Please note that all values here are machine-learned estimates of the indicated method's results, not actual calculations or measurements. Some random noise has been added.

We report the ML-estimated HSE06 hybrid DFT binding energy of the complex (positive if bound) for neutral pair from neutral constituents for vanadium in an interstitial position adjacent to Nb in an interstitial position in Si as 0.9 eV.
Density functional theory with ML-estimated r2SCAN+rVV10 puts the relaxed adhesion energy (work per area to split the interface, minimized over which surface keeps the impurity) for the indium(101)/strontium molybdate(IV) (110) (cubic perovskite type) boundary decorated with 7.2e14 atoms/cm² of C (remark: this method has passed no lab check, and failed one on pairs that react) at about 0.6 J/m².
The ML-estimated r2SCAN meta-GGA minimum segregation energy (interface minus semiconductor interior, at the most favourable site) for the W interstitial at the buried interface of terbium(III) oxide-covered silicon(001) (remark: an idealized interface; a learned potential made the glass) is about -1.8 eV.
Density functional theory with ML-estimated r2SCAN meta-GGA puts the segregation energy (minimum dopant energy over interface sites minus its energy within the semiconductor) for interstitial N placed at the TiCu-on-silicon(001) interface (remark: an idealized interface) at -2.3 eV.
We report the ML-estimated HSE06 hybrid DFT binding energy Eb (neutral defects, energy cost of separating the pair) for Si on As's site next to interstitial Al in CuAu-I ordered InGaAs2 (P-4m2, an ordered alloy) as 1.0 eV.
The relaxed film-substrate work of separation for niobium(110) deposited over O impurities at 1.2e15 cm⁻² on Ta-ended tantalum nitride (0001) (tungsten carbide structure) (remark: not checked against measurements), according to ML-estimated r2SCAN meta-GGA, is 1.63 J/m².
The value we adopt for the ML-estimated r2SCAN+rVV10 separation energy per unit area (after relaxation, impurity kept on the side that minimizes the energy) of an interface holding S at an areal density of 2.3 nm^-2 between platinum(111) and hafnium oxide (-111) (baddeleyite structure) (remark: this method failed a lab check: a work of adhesion's change between two substrates) is 0.6 J/m².
Modelling one As atom in place of a host Ge atom at the interface that germanium(110) forms with nickel monosilicide (MnP type) (remark: an idealized interface) with ML-estimated r2SCAN meta-GGA, one finds that the solute segregation energy (energy with the dopant at its preferred interface site less that with it in the semiconductor) is about -1.2 eV.
